These calculated values have been blurred a little, so none is exact

| compound | symmetry | system | theory | remark | result |
|---|---|---|---|---|---|
| wurtzite AlN | P6$_3$mc, hexagonal | Zn–H complex (Zn$_\text{Al}$–H$_\text{i}$) | approximate hybrid DFT (HSE06) | - | complex binding energy (positive means attraction) for (Zn$_\text{Al}$–H$_\text{i}$)$^{×}$ from Zn$_\text{Al}$′ + H$_\text{i}^{•}$ 1.5 eV |
| wurtzite GaN | - | Mg–Ga complex (Mg$_\text{Ga}$–Ga$_\text{i}$) | approximate hybrid DFT (HSE06) | Mg_Ga–Ga_i(+2) has rearranged away from the named sites | complex binding energy (positive means attraction) for Fermi level at the valence band maximum 3.92 eV |
| monoclinic HfO2 | P21/c | In on Hf's site next to Ti on Hf's site | approximate hybrid DFT (HSE06) | - | trap level E$_t$ − E$_v$ (-1/-2) 4 eV |
| 4H-SiC | P6$_3$mc, hexagonal | Cl–Ti complex (Cl$_\text{C}$–Ti$_\text{Si}$) | approximate hybrid DFT (HSE06) | - | complex binding energy (positive means attraction) for Fermi level at the conduction band minimum 0.82 eV |